Approximate values: calculated results with some random noise added.

Our approximate DFT-r2SCAN estimate of the metastable transition level above valence band (-1/-2) for the complex formed by a substitutional B dopant and F at an interstitial site in diamond-cubic germanium is about -0.03 eV.
For a system consisting of the complex formed by a Si-on-Hf antisite defect and a vacant O site in zircon-type hafnium silicate, the approximate DFT-HSE06 metastable transition level above valence band (+1/0) is 3.28 eV.
We report the approximate DFT-HSE06 metastable transition level above valence band (0/-1) for the complex formed by a Cd-for-Ga substitution and a Li-for-Ga substitution in wurtzite gallium nitride (remark: the host may rearrange around Cd_Ga–Li_Ga(0)) as about 1.23 eV.
The approximate DFT-HSE06 number for the metastable transition level above valence band (+2/+1) of the complex formed by an Al-for-Si substitution and a vacant N site in beta-silicon nitride is 1.35 eV.
Going by approximate DFT-HSE06, the metastable transition level above valence band (+2/+1) for the complex formed by a C-for-O substitution and a Lu-for-Hf substitution in baddeleyite-type hafnium oxide should be about 3.40 eV.
For reference, the approximate DFT-r2SCAN metastable transition level above valence band (+2/+1) for the complex formed by a F-for-O substitution and a vacant O site in rutile tin dioxide (#136) is 0.85 eV.
For the metastable transition level above valence band (+4/+3) for the complex formed by a C-for-O substitution and a N-for-O substitution in alpha-alumina (remark: the host may rearrange around C_O–N_O(+3)), the approximate DFT-HSE06 value is 0.48 eV.
We consider the complex formed by a C-for-O substitution and a Ti-for-Hf substitution in baddeleyite-type hafnium oxide, for which the approximate DFT-HSE06 metastable transition level above valence band (0/-1) is 3.3 eV.
Next is a S-for-O substitution in β-gallium oxide (#12), where approximate DFT-r2SCAN puts the metastable transition level above valence band (+3/+2) at about -0.06 eV.
The short answer is that the approximate DFT-r2SCAN metastable transition level above valence band (+3/+2) for the complex formed by a N-for-O substitution and a vacant O site in bixbyite indium oxide is about 0.3 eV.
The metastable transition level above valence band (-1/-2) that approximate DFT-HSE06 assigns to the complex formed by a Ca-for-Hf substitution and Cu at an interstitial site in monoclinic hafnium oxide (#14) is about 5.19 eV.
With exchange and correlation described by approximate PBE0, the metastable transition level above valence band (-2/-3) for a Ge-for-La substitution in hexagonal lanthanum oxide is 5.00 eV.
